Estimates from a network trained on simulations for real and hypothetical materials (not simulated directly):

(001) anhydrous magnesium oxalate surface in P2_1/c, #14, from the bulk band edges | ML-r²SCAN+U | electron affinity 3.70 eV
(0001) Sc2Th3N6 surface in R-3c, #167, from the bulk band edges | ML-r2SCAN | electron affinity 2.62 eV
(100) TbNiSb surface in F-43m, #216, from the bulk band edges | ML-r2SCAN (remark: 4f levels left out) | electron affinity 3.31 eV
(100) Mg3B6O11F2 surface in P2_1, #4, from the bulk band edges | ML-r2SCAN | electron affinity 1.07 eV
(11-20) Sr2Ca2CdTe3Se2 surface in R3m, #160, from the bulk band edges | ML-HSE06 | electron affinity 2.77 eV
Ca2CrSbO6 in P21/c, (10-1) surface, from the bulk band edges | ML-HSE06 | electron affinity 2.78 eV
(310) NiVO4 surface in I4_1md, #109, from the bulk band edges | ML-r²SCAN+U | electron affinity 6.74 eV
(100) Lu2ZnO4 surface in C2/m, #12, from the bulk band edges | ML-HSE06 | electron affinity 2.85 eV
Mg3Ga2P4 in C2/c, (110) surface, from the bulk band edges | ML-HSE06 | electron affinity 3.05 eV
(10-14) BaAl2Se4 surface in R-3c, #167, from the bulk band edges | ML-r²SCAN+rVV10 | electron affinity 2.85 eV
(0001) nickel fluosilicate surface in R-3, #148, from the bulk band edges | ML-HSE06 | electron affinity 4.49 eV
Rb2S3 in Cmc21, (110) surface, from the bulk band edges | ML-r²SCAN+rVV10 | electron affinity 2.24 eV
(0001) SrMgIn2Re2O12 surface in P-31c, #163, from the bulk band edges | ML-r2SCAN | electron affinity 3.09 eV
(10-1) strontium yttrium niobate surface in P2_1/c, #14, from the bulk band edges | ML-HSE06 | electron affinity 2.03 eV
(110) K2U2Se7 surface in C2/m, #12, from the bulk band edges | ML-r2SCAN | electron affinity 4.63 eV
(100) La2NCl3 surface in Pbcn, #60, from the bulk band edges | ML-HSE06 | electron affinity 2.67 eV
C37H28O4 in I-4, (101) surface, from the bulk band edges | ML-HSE06 | electron affinity 1.99 eV
(101) K4PbO4 surface in P2_1/c, #14, from the bulk band edges | ML-HSE06 | electron affinity 1.49 eV
Li2(SeH4)(CH2) in R-3, #148, (4-3-11) slab, from the bulk band edges | ML-HSE06 | electron affinity 1.08 eV
(10-1) BeGa4SnO8 surface in C2, #5, from the bulk band edges | ML-r2SCAN | electron affinity 3.19 eV
(110) AgCd2AlTe4 surface in I-42m, #121, from the bulk band edges | ML-r²SCAN+rVV10 | electron affinity 4.07 eV
(010) Ni3Se4O10Cl2 surface in C2/m, #12, from the bulk band edges | ML-r²SCAN+U | electron affinity 3.46 eV
AlPSe3Te in P1, (1-11) surface, from the bulk band edges | ML-HSE06 | electron affinity 4.53 eV
(010) CsKMg2Se6 surface in Pmm2, #25, from the bulk band edges | ML-HSE06 | electron affinity 2.55 eV